README: all listed values are machine-learned estimates of what the stated method would give and should not be cited as calculations or measurements. Some random noise has been added.

Estimated r2SCAN | substitutional Te on the Ge site at the interface of Ge(001) with an overlayer of amorphous Tm0.9Zn0.1O1.45 (remark: an idealized interface; a learned potential made the glass) | segregation energy | about -2.3 eV
With estimated r2SCAN, the segregation energy per atom (most stable interface position minus a position inside the semiconductor) for a single Mo interstitial at the Sr5Ge3/Si(110) interface (remark: an idealized interface) is -1.9 eV.
In estimated HSE06, the defect-pair binding energy associated with interstitial Cr and Sc at an interstitial site on neighbouring sites in θ-Al2O3 (remark: all defects neutral) is 1.17 eV.
Entry for an interstitial Nb atom trapped by the vacancy-dopant cluster Ga4V in Ge (Fd-3m): estimated HSE06 interstitial binding energy (relative to the existing neutral cluster and a distant neutral interstitial, positive if bound) = 2.0 eV.
The estimated HSE06 binding energy (cost of moving the two defects far apart, all species neutral) for Te on a host lattice site and Hf at an interstitial site on neighbouring sites in silicon is about 0.47 eV.
For reference, the estimated r2SCAN segregation energy (negative when the best interface site is more stable than a site inside the semiconductor) for one B atom in an interstitial position located at the Si(110)/NiB (relaxed from COD 9008947) boundary (remark: an idealized interface) is -3.2 eV.
The association energy (energy released on pairing, with all species neutral) that estimated HSE06 assigns to SiGe (F-43m) with the Cr interstitial sitting right next to Pt occupying one Ge site is 1.62 eV.
Using estimated r2SCAN, we find that the segregation energy (dopant energy at the best interface site minus that inside the semiconductor) for C substituting for Si sitting between the Er film and the Si(001) surface (remark: an idealized interface) is -1.2 eV.
In this work, the relaxed interfacial work of separation for Nb(110) on delafossite-type PtCoO2(01-12) with S at a coverage of 0.94 ML where the two meet (remark: this method has passed no lab check, and failed one on pairs that react) at the estimated r2SCAN+rVV10 level is 1.0 J/m².
In the case of Ge with one Be atom in place of a host Ge atom sitting right next to a substitutional Al atom, the binding energy (energy released when two neutral defects form a neutral pair) from estimated HSE06 is -0.2 eV.
Estimated r2SCAN relaxed adhesion energy (work per area to split the interface, minimized over which surface keeps the impurity) for Ni(001) on TiO2-ended cubic perovskite-type SrTiO3(001) with 6.6 atoms/nm² of F where the two meet (remark: not checked against measurements): 0.6 J/m².
Question: For the P-on-Si substitution at the interface of Cd on Si(110) (remark: an idealized interface), what is the best-site segregation energy in estimated r2SCAN? Answer: about -1.02 eV.
What does estimated r2SCAN+rVV10 give for the relaxed separation work of the interface between Fe(110) and Ni2Si(210) (Co2Si structure) containing 11.3 atoms/nm² of S (remark: this method has passed no lab check, and failed one on pairs that react)? 1.1 J/m².
The predicted dopant segregation energy (positive if the dopant prefers the semiconductor interior to every interface site) for interstitial Sc at an interface site in the Ni3Ge/Ge(001) stack (remark: an idealized interface), using estimated r2SCAN, is -2.7 eV.
For a single Zr atom replacing Si as a nearest neighbour of F occupying one Ge site in SiGe, ordered as zinc blende (the real alloy is random), the binding energy (neutral pair relative to its separate neutral parts, positive if bound) expected from estimated HSE06 is 2.69 eV.
